Properties predicted by machine learning for real and hypothetical materials

With ML-r²SCAN with HSE06 band edges, we obtain for the VNi2Ga–AlGaAs2 (110) interface (remark: this method failed a lab check) an electron barrier height of 0.75 eV. With ML-r²SCAN+rVV10, we obtain for a film of face-centered cubic Au (100) on cubic PbTe (110) (remark: this method failed a lab check) a work of separation per unit area of 1.20 J m⁻². Calculations on a Si1−xGex (x = 0.59375)/CdxMg1−xS (x = 0.5625) heterostructure, strained to Si0.875Ge0.125 (001) with ML-HSE06 with spin–orbit coupling (remark: this method failed a lab check) yield a VBO (Si0.40625Ge0.59375 − Cd0.5625Mg0.4375S) of 2.00 eV. Calculations on oxygen-site carbon (CO) in AgScO2 (#166) with ML-DFT-HSE06 (remark: further charges may be stable) yield an ε(0/-) − Ev of 2.31 eV. With ML-r²SCAN+rVV10, we obtain for a dilute Ge solute in Ag (R-3m) a ΔH_sol (elemental solute reference) of 0.45 eV. With ML-r²SCAN+rVV10, we obtain for PbZrS3 (#62) a bulk modulus of 40.2 GPa. Calculations on Pt35SiS36 (#25) with ML-r²SCAN+rVV10 yield a hole eff. mass of 1.21 m_0. With ML-DFT-r2SCAN, we obtain for PaAg2Ga (#194) a bulk modulus of 103 GPa. With ML-DFT-r2SCAN, we obtain for the (0001) face of TaPtTe3 (#143) a S adsorption energy (r2SCAN) of 0.81 eV. With ML-DFT-r2SCAN, we obtain for amorphous Al68Si26K6 oxide (remark: a learned potential made the glass) a static dielectric constant ε0 of 6.93. Calculations on a neutral Te vacancy in Cu3VTeS3 (R3m) (Te-rich) with ML-DFT-HSE06 yield a ΔEf of 3.06 eV. With ML-DFT-r2SCAN, we obtain for FeHf14ZrO32 (#1) a bulk modulus of 208 GPa. Calculations on tellurium-site bromine (BrTe) in BaGaAlTe4 (#125) with ML-r²SCAN+rVV10 with HSE06 band edges (remark: further charges may be stable) yield an ε(0/-) − Ev of 1.72 eV. Calculations on a film of Ag3Ru on a-SiO2 with ML-DFT-r2SCAN (remark: a learned potential made the glass) yield a work of separation with slabs frozen at the interface geometry of 0.17 J m⁻². With ML-r²SCAN+D3, we obtain for amorphous SiTeS (atomic ratio Si:Te:S = 8:9:83) (remark: a learned potential made the glass) an E_form of -0.10 eV atom⁻¹. With ML-r²SCAN+rVV10, we obtain for amorphous Si25.3Zr5.5Li2.1B1.7O65.3 (remark: a learned potential made the glass) an E_form of -3.03 eV atom⁻¹. With ML-DFT-HSE06, we obtain for copper-site magnesium (MgCu) in lisiguangite (BiCuPtS3) (remark: further charges may be stable) an ε(+/0) − Ev of 1.28 eV. Calculations on SrYMgTaO6 (#7) (at 300 K) with ML-DFT-r2SCAN yield a phonon thermal conductivity of the isotopically pure crystal of 3.7 W m-1 K-1. Calculations on a film of crystalline Au3V on a-HfO2, interfacial oxygen 2 nm⁻² with ML-DFT-r2SCAN (remark: a learned potential made the glass) yield a work of separation with slabs frozen at the interface geometry of 2.21 J m⁻². Calculations on ZrCoGaIn (#216) with ML-DFT-r2SCAN yield a plasma frequency ωp of 3.89 eV. With ML-r²SCAN+U, we obtain for Cu3O2(O2) (#2) an electron effective mass of 1.38 m_0. With ML-r²SCAN and r²SCAN+rVV10, we obtain for Nd3NiGaS7 (P63) a high-frequency dielectric constant ε∞ of 6.85. Calculations on amorphous MoAlWB (atomic ratio Mo:Al:W:B = 55:20:5:20) with ML-DFT-r2SCAN (remark: a learned potential made the glass) yield a mass density of 8.35 g/cm^3. Calculations on amorphous WSiB (atomic ratio W:Si:B = 3:78:19) with ML-DFT-r2SCAN (remark: a learned potential made the glass; the modulus is about 15% above a fully relaxed glass's) yield a Young's modulus E of 104 GPa. With ML-DD-RSH-CAM, we obtain for F vacancy in CuGeF6 (P63mc) (remark: further charges may be stable) an ε(0/-) − Ev of 7.42 eV. With ML-r²SCAN+rVV10, we obtain for the interchange of one H atom and one S atom in C12H26S2 (#2) (charge: 0) a swap energy ΔE_swap for two nearby atoms of 1.32 eV. Calculations on RhPdZnIn (#216) with ML-DFT-r2SCAN yield a bulk modulus of 164 GPa. With ML-DFT-r2SCAN, we obtain for Li2BeZnSb2 (C2) (at 300 K) a phonon thermal conductivity of the isotopically pure crystal of 3.5 W m-1 K-1. Calculations on Ta12Cr6MoPd14 (#176) with ML-DFT-PBEsol yield a formation enthalpy of -0.19 eV atom⁻¹. With ML-DFT-HSE06, we obtain for Mn2ZnTe3O12 (#12) a predicted band-gap energy of 2.35 eV. Calculations on B solute in hcp Co at 650 K with ML-DFT-r2SCAN yield a grain-boundary segregation free energy ΔG_seg of -1.30 eV. With ML-r²SCAN+U, with HSE06's ε∞, we obtain for Sr2Fe(BO3)2 (#12) a static εr of 10.9.